Estimates, from a fitted model

For each compound: ML-estimated energy gap [electron volts]; ML-estimated volume per atom [Å³]; ML-estimated Debye temperature [kelvin]; ML-estimated bulk modulus B [GPa]; ML-estimated tensile modulus [GPa]
K0.95Rb0.05O2 1.8 18.62 230 23.2 22
GaSb0.6As0.4 0.72 25.9 290 65 90
H1.5Rb0.5 6.1 17.83 210 10.3 18
Ni2TeS3 0.52 17.32 310 67 100
Cu1.74Ag0.26ZnSnSe4 (I-4, tetragonal) 1.0 23.3 240 59 64
B5Na3O9 (P212121, orthorhombic) 5.1 10.93 470 38.9 61
In1.79Cu0.21Te2.65 0.8 33.9 160 27.2 36
As0.98Sb0.02Cl3 4.4 28.8 150 7.4 12
Ho2.99Tb0.01Si2Cl3O7 6.6 15.45 380 97 110
Co0.8Mn0.2V2O6 1.3 12.02 400 72 90
Nd1.75Tl0.25O3 3.9 15.66 350 136 140
Li2ZnGe0.9Si0.1Se4 2.1 23.0 250 40.8 44
CaNaP 1.9 23.4 410 44.3 73
Ta2Pd0.94Br0.06S6 0.8 19.52 230 48.5 62
KBiTe2 (R-3m) 0.62 36.3 170 28.7 40
Ge0.08SeCd0.92 1.8 27.6 190 52 42
In8S1.3Te13.7 1.0 33.4 160 24.1 33
Mn2.7Zn0.3As2 1.3 17.62 290 58 90
Nd2Os2O7 (Fd-3m, cubic) 0.11 12.61 430 183 200
Ga1.9Co0.1O3 4.2 10.54 560 198 220
Ba2.91Ca0.09Zr2S7 1.4 26.3 290 65 78
Sr3Si1.75Cr0.25O7 3.9 14.39 460 97 120
SrCu4N8 2.5 13.78 290 41.2 56
CsYS2 3.9 28.8 270 46.1 69